ML-r2SCAN+rVV10 with HSE06 band edges gives P21/c La2SiO5(100) on Cmc21 BaZnF4(010) a VBM of La2SiO5 relative to BaZnF4 of 2.4 eV.
ML-r2SCAN+rVV10 with HSE06 band edges gives cubic Ar(110) grown on tetragonal Bi2O2Se(101) a VBM of Ar relative to Bi2O2Se of -6.2 eV.
ML-r2SCAN+rVV10 with HSE06 band edges predicts that Fm-3m LiF(100) on Pm-3m SrTiO3(110) has a VBM of LiF relative to SrTiO3 of -2.7 eV.
ML-r2SCAN+rVV10 with HSE06 band edges predicts that 4H SiC(11-20) on C2/m Ga2O3(100) has a VBM of SiC relative to Ga2O3 of 2.9 eV.
ML-r2SCAN+rVV10 with HSE06 band edges gives P-3m1 BaMg2Sb2(0001) on P63/mmc InGaO3(0001) a VBM of BaMg2Sb2 relative to InGaO3 of 3.6 eV.
ML-r2SCAN+rVV10 with HSE06 band edges gives orthorhombic InBr(111) grown on orthorhombic BiInO3(010) a VBM of InBr relative to BiInO3 of 2.1 eV.
ML-r2SCAN+rVV10 with HSE06 band edges gives tetragonal Bi2O2Te(103) grown on tetragonal GeO2(101) a VBM of Bi2O2Te relative to GeO2 of 3.0 eV.
ML-r2SCAN+rVV10 with HSE06 band edges predicts that tetragonal Ba3In2O6(001) grown on orthorhombic AlGaN2(100) [wurtzite (11-20)] has a VBM of Ba3In2O6 relative to AlGaN2 of -0.9 eV.
ML-r2SCAN+rVV10 with HSE06 band edges predicts that Pnma TlF3(010) on Fm-3m ZrO2(110), fit 3 has a VBM of TlF3 relative to ZrO2 of -2.7 eV.
ML-r2SCAN+rVV10 with HSE06 band edges predicts that R-3m KLaO2(0001) on P-3m1 Ba3MgNb2O9(0001) has a VBM of KLaO2 relative to Ba3MgNb2O9 of 0.1 eV.
ML-r2SCAN+rVV10 with HSE06 band edges gives P63mc CdS(10-10) on Pa-3 RuTe2(111) a VBM of CdS relative to RuTe2 of -0.7 eV.
ML-r2SCAN+rVV10 with HSE06 band edges predicts that orthorhombic Al4CO4(110) grown on rock-salt MgO(100) has a VBM of Al4CO4 relative to MgO of 0.6 eV.
ML-r2SCAN+rVV10 with HSE06 band edges gives F-43m LiZnP(110) on C2/m Sb2AsS2(20-1) a VBM of LiZnP relative to Sb2AsS2 of -0.1 eV.
ML-r2SCAN+rVV10 with HSE06 band edges predicts that hexagonal LaSeF(10-10) grown on trigonal SiO2(10-10) has a VBM of LaSeF relative to SiO2 of 3.2 eV.
ML-r2SCAN+rVV10 with HSE06 band edges predicts that cubic BaS(100) grown on rhombohedral FeBO3(0001) has a VBM of BaS relative to FeBO3 of 2.4 eV.
ML-r2SCAN+rVV10 with HSE06 band edges gives I41/a BaWO4(001) on Fd-3m Ge(110), fit 2 a VBM of BaWO4 relative to Ge of -4.7 eV.
ML-r2SCAN+rVV10 with HSE06 band edges gives orthorhombic Sb2Se3(100) grown on rhombohedral Al4C3(0001) a VBM of Sb2Se3 relative to Al4C3 of -0.7 eV.
ML-r2SCAN+rVV10 with HSE06 band edges gives orthorhombic Ba3P4(010) grown on cubic SiC2N4(110) a VBM of Ba3P4 relative to SiC2N4 of 2.7 eV.
ML-r2SCAN+rVV10 with HSE06 band edges gives cubic KBr(100) grown on cubic CsF(100) a VBM of KBr relative to CsF of 1.3 eV.
ML-r2SCAN+rVV10 with HSE06 band edges predicts that R-3m Ba3As2O8(01-12) on Pm-3m KMgH3(110) has a VBM of Ba3As2O8 relative to KMgH3 of -2.0 eV.
ML-r2SCAN+rVV10 with HSE06 band edges predicts that chalcopyrite MgGeAs2(001) grown on tetragonal Sr3Ti2O7(001) has a VBM of MgGeAs2 relative to Sr3Ti2O7 of 2.7 eV.
ML-r2SCAN+rVV10 with HSE06 band edges predicts that Pca21 Bi2MoO6(100) on P63/mmc BaAgSb(10-10) has a VBM of Bi2MoO6 relative to BaAgSb of -3.4 eV.
ML-r2SCAN+rVV10 with HSE06 band edges predicts that Pnnm OsP2(101) on I41/amd YVO4(100) has a VBM of OsP2 relative to YVO4 of 3.3 eV.
ML-r2SCAN+rVV10 with HSE06 band edges gives tetragonal MnF2(100) grown on cubic Si(111), fit 3 a VBM of MnF2 relative to Si of -2.4 eV.